tetragonal BiPr₂ [I4/mmm, #139]
functional: ML-r²SCAN+rVV10
volume: 32.6 Å³/atom

K2CdGePt [C2/c]
functional: ML-DFT (r2SCAN)
permittivity at 633 nm (ε2): 10.4

tetragonal Ru₂UY [I4/mmm, #139]
functional: ML-DFT (r2SCAN)
cohesive energy: 5.97 eV/atom

SrMgF4 [I41/a]
functional: ML-DFT (r2SCAN)
electron mass (in the ab plane): 0.56 m_e

hexagonal Cu₅Y₁₂C₁₅ [P6̄2m, #189]
functional: ML-DFT (r2SCAN)
largest spin moment within a sphere: 0.10 μB

interface between Zn (0001) and Ta₂O₅ (100) (B-type pentoxide type)
functional: ML-r²SCAN+rVV10
spacing: 2.50 Å

tetragonal Zn₄Ni₅Ta [P4/mmm, #123]
functional: ML-DFT (r2SCAN)
colour CIELAB (L*): 80.5

Lu2Mn3Cu5Se5 [P1]
functional: ML-DFT (r2SCAN)
sunlight absorbed by an opaque piece: 60.8 %

tetragonal SnZnBa₂S₄ [I4̄2m, #121]
functional: ML-DFT (r2SCAN)
gap slope with pressure: -70 meV/GPa

orthorhombic Re₄MnCa₄Ge₇ [Pmmm, #47]
functional: ML-DFT (r2SCAN)
size of the spin polarisation at Fermi level: 0.3 %

tetragonal VAg₃S₄ [I4̄2m, #121]
functional: ML-DFT (r2SCAN)
electron mass (in the ab plane): 1.87 m_e

Ti₂O (0001) (P3̄m1)/HoRh (110) (Pm3̄m) junction
functional: ML-r²SCAN+rVV10
contact potential: 1.11 eV